Surrogate-model predictions

compound & space group & case & theory & result \\
\hline
zinc-blende GaAs & - & B atom occupying a Ga site next to a F_i interstitial & ML-HSE06 & association energy for B_Ga(0) + F_i(-1) → B_Ga–F_i(-1) 0.08 eV \\
β-Si3N4 & P63/m & complex of a Ca_Si substitution and interstitial O & surrogate HSE06 & pair binding energy (Ca_Si(-2) + O_i(0) → Ca_Si–O_i(-2)) 1.13 eV \\
GaN & - & interstitial Pd atom in charge state +3, wurtzite & surrogate r2SCAN & long-range migration barrier 1.15 eV \\
monoclinic HfO2 & P21/c & N on the O sublattice as a nearest neighbour of a single Lu atom replacing Hf & ML-estimated HSE06 & Fermi-level-dependent binding energy at mid-gap -0.42 eV \\